Formula  Space group  Case  Functional  Remark  Result
crystalline Ru3Mg/a-HfO2 gate stack, interfacial oxygen 4.5 nm⁻²  -  -  ML-r²SCAN  a learned potential made the glass; this method failed a lab check  effective work function (EWF) 4.43 eV
O6 Pd1 Se2  P21/c  (010) face, from the bulk band edges  ML-r²SCAN  -  VBM depth below vacuum 9.09 eV
Ba1 O4 Sn3  Cm  -  ML-DD-r2SCANH with spin-orbit coupling  -  estimated energy gap 2.69 eV
Al4 Tb1  Imma  (101) face  ML-r²SCAN  -  WF 4.15 eV
Cu(111) on TiO2(101) (rutile structure)  -  -  ML-r2SCAN+rVV10  this method failed a lab check  work of separation 1.00 J/m2
amorphous S-Te-As-Si (15 at.% Te, 13 at.% As and 9 at.% Si, balance S)  -  -  an ML model of a learned potential  -  density (d) 2.93 g/cm3
Ac1 Hf1 K1 O4  I4mm  -  ML-r²SCAN  -  electronic dielectric constant 3.84
ErNi2ScO5  P21/c  (30-2) surface, from the bulk band edges  ML-r²SCAN  4f levels left out  VBM depth below vacuum 5.50 eV
Na1 P1 S2 Y2  P-3m1  antisite P on the Na sublattice  ML-HSE06  further charges may be stable  acceptor ionization energy (-/0) 1.40 eV
AgMg(110) on LiF(110) (rock salt structure)  -  -  ML-r2SCAN+rVV10  this method failed a lab check  work of separation 0.57 J/m2
interface between a-Nb0.6Zr0.4O2.3 and 4H-SiC  -  -  ML-r2SCAN with hybrid band edges  a learned potential made the glass; this method failed a lab check  conduction-edge offset (Nb0.6Zr0.4O2.3 relative to 4H-SiC) -0.15 eV
Au1 Fr1 Ge1 S3  C2/m  -  ML-r2SCAN+rVV10  -  effective mass of electrons 0.57 m_e
Sc2NbCr3S9  P-3  -  ML-r2SCAN+rVV10  -  bulk modulus K 78 GPa
B2 Sn2 Te6  Pc  -  ML-r2SCAN and r2SCAN+rVV10  -  ε(0) 21.4
lead metatantalate (PbTa2O6)  Pm  -  ML-r²SCAN  -  estimated energy gap 3.23 eV
LiCu2TaS4  P-42m  -  ML-r2SCAN+rVV10  without LO-TO splitting  highest Γ-point phonon frequency 446 cm^-1
Al1 Mg3 Sn4 Sr2  P-4m2  -  ML-r²SCAN  -  bulk modulus K 43.2 GPa
Ga4HfO8  C2/m  Ga on Hf's site  ML-DD-RSH-CAM  further charges may be stable  acceptor ionization energy (-/0) 2.33 eV
Ag2 Be1 Ge1 S4  P63  H interstitial defect, in the growth that favours it most  ML-r2SCAN with HSE06 band edges  further charges may be stable  formation energy (EF = Eg/2) 1.60 eV
CaSnO3  P21  (100) surface, from the bulk band edges  ML-r²SCAN  -  VBM depth below vacuum 6.65 eV
Cs2 Ge1 Te4 Zn1  Cc  -  ML-r2SCAN+rVV10  -  bulk modulus K 15.8 GPa
Pd impurity in Co at T = 750 K  -  -  ML-r²SCAN  -  free energy of grain boundary segregation -0.31 eV
Ag12 Ga5 Mn7 S24  P1  -  ML-HSE06  -  estimated energy gap 0.00 eV
As1 Nb1 O6 Sr1  P312  -  ML-r²SCAN  -  effective mass of electrons 0.77 m_e